Machine-learning estimates, not calculations

[ML-estimated hybrid DFT (HSE06)] Si, Feᵢ-Oᵢ associate: binding energy (positive if they attract) (Fe_i(0) + O_i(0) → Fe_i–O_i(0)) = 0.43 eV
[estimated hybrid DFT (HSE06)] β-Ga₂O₃, Y_Ga-Gaᵢ associate: binding energy (positive if they attract) (Y_Ga(0) + Ga_i(+3) → Y_Ga–Ga_i(+3)) = 0.31 eV
[ML-estimated hybrid DFT (HSE06)] GaN (gallium nitride), In_Ga-Te_N associate: binding energy (positive if they attract) (In_Ga(0) + Te_N(+1) → In_Ga–Te_N(+1)) = -0.1 eV
[ML-estimated hybrid DFT (HSE06)] alpha-Al₂O₃, Sn_Al-W_Al associate (remark: shallow levels aren't counted): transition level above valence band (-2/-3) = 7.63 eV
[estimated hybrid DFT (HSE06)] β-Si₃N₄, Ga_Si-Ge_Si associate (remark: shallow levels aren't counted): transition level above valence band (-1/-3) = 5.14 eV
[ML-hybrid DFT (HSE06)] low quartz (SiO₂), Li_Si-S_O associate (remark: shallow levels aren't counted): transition level above valence band (0/-1) = 2.79 eV
[ML-hybrid DFT (HSE06)] wurtzite AlN (space group P63mc), Fe on Al's site next to interstitial Cl: binding energy (positive if they attract) (Fe_Al(0) + Cl_i(0) → Fe_Al–Cl_i(0)) = 1.24 eV
[ML-estimated hybrid DFT (HSE06)] 4H-SiC (space group P6₃mc, hexagonal), Sb_C-Cᵢ associate: binding energy (positive if they attract) (between neutral defects) = 1.51 eV
[ML-hybrid DFT (HSE06)] o-HfO₂ (space group Pca2₁, orthorhombic), Cd_Hf-Hfᵢ associate: binding energy (positive if they attract) (Cd_Hf(-2) + Hf_i(-3) → Cd_Hf–Hf_i(-5)) = -0.15 eV
[estimated hybrid DFT (HSE06)] tetragonal ZrO₂ (space group P4₂/nmc, tetragonal), migration of the Fe interstitial, q=+3: migration barrier = 2.2 eV
[surrogate hybrid DFT (HSE06)] sinoite (Si₂N₂O), Cl_O-Li_Si associate (remark: shallow levels aren't counted): transition level above valence band (-1/-2) = 2.6 eV
[surrogate hybrid DFT (HSE06)] ZnO (zinc oxide), Ba_Zn-Sr_Zn associate: binding energy (positive if they attract) (Ba_Zn(0) + Sr_Zn(0) → Ba_Zn–Sr_Zn(0)) = 0.02 eV
[estimated hybrid DFT (HSE06)] bixbyite Sc₂O₃ (space group Ia3̄, cubic), migration of the Pt interstitial, q=+2: migration barrier = 1.96 eV
[ML-predicted hybrid DFT (HSE06)] cubic C (space group Fd3̄m, cubic), As_C-Lu_C associate (remark: shallow levels aren't counted): transition level above valence band (+1/0) = 2.26 eV
[ML-predicted hybrid DFT (HSE06)] bixbyite In2O3 (space group Ia-3), Be on In's site next to Ge on In's site: binding energy (positive if they attract) (between neutral defects) = 1.9 eV
[ML-predicted DFT (r2SCAN)] Nb, Pd–vacancy pair moving on the Nb sublattice: migration barrier = 1.27 eV
[ML-hybrid DFT (HSE06)] cubic Cu₂O (copper oxide) (space group Pn3̄m, cubic), Cl substituting for O neighboring a vanadium interstitial defect (remark: shallow levels aren't counted): transition level above valence band (+1/0) = 1.39 eV
[ML-predicted hybrid DFT (HSE06)] 2H-MoS2 (space group P63/mmc), Si on S's site next to interstitial Co (remark: shallow levels aren't counted): transition level below conduction band (+1/0) = 1.05 eV
[ML-predicted hybrid DFT (HSE06)] zinc-blende GaP (space group F-43m), Li on Ga's site next to Si on Ga's site: binding energy (positive if they attract) (Fermi level at mid-gap) = 0.77 eV
[surrogate hybrid DFT (HSE06)] 2H-WSe2 (space group P63/mmc), Re on W's site next to S on Se's site: binding energy (positive if they attract) (between neutral defects) = -0.04 eV
[surrogate hybrid DFT (HSE06)] C-type Y₂O₃, Na_Y-V_Y associate: binding energy (positive if they attract) (Na_Y(0) + v_Y(0) → Na_Y–v_Y(0)) = 1.66 eV
[surrogate hybrid DFT (HSE06)] monoclinic HfZrO₄ (hafnium zirconium oxide) (space group Pc, monoclinic), Si_O-Fᵢ associate, ordered alloy structure (remark: shallow levels aren't counted): transition level above valence band (+1/-1) = 3.25 eV
[ML-estimated hybrid DFT (HSE06)] diamond-cubic Ge (space group Fd-3m), C on Ge's site next to interstitial C (remark: shallow levels aren't counted): transition level above valence band (0/-1) = 0.73 eV
[ML-hybrid DFT (HSE06)] wurtzite BeO (space group P6₃mc, hexagonal), C_O-Liᵢ associate: binding energy (positive if they attract) (C_O(+2) + Li_i(+1) → C_O–Li_i(+3)) = -0.8 eV
[surrogate hybrid DFT (HSE06)] zinc-blende SiGe (space group F4̄3m, cubic), As_Ge-Bi_Si associate, ordered alloy structure: binding energy (positive if they attract) (between neutral defects) = 0.89 eV
[ML-predicted hybrid DFT (HSE06)] BN (space group F-43m), Ge on B's site next to interstitial K: binding energy (positive if they attract) (between neutral defects) = 1.99 eV
[surrogate hybrid DFT (HSE06)] rutile TiO₂ (space group P4₂/mnm, tetragonal), F–vacancy pair moving on the O sublattice, q=+3: migration barrier = 1.13 eV
[surrogate hybrid DFT (HSE06)] MgO (magnesium oxide), V_O-Fᵢ associate: binding energy (positive if they attract) (v_O(+2) + F_i(-1) → v_O–F_i(+1)) = 2.76 eV
[ML-estimated hybrid DFT (HSE06)] cubic BAs (space group F-43m), Sr on B's site next to Ti on B's site: binding energy (positive if they attract) (Fermi level at the conduction band's bottom) = 0.19 eV
[surrogate hybrid DFT (HSE06)] AlAs (aluminum arsenide), Mg_Al-Zr_Al associate: binding energy (positive if they attract) (Mg_Al(-1) + Zr_Al(+1) → Mg_Al–Zr_Al(0)) = 0.39 eV
[estimated hybrid DFT (HSE06)] monoclinic InGaZnO₄ (indium gallium zinc oxide) (space group P2/m, monoclinic), Hf_Zn-Ti_Ga associate, ordered alloy structure: binding energy (positive if they attract) (Fermi level at the conduction band's bottom) = -0.44 eV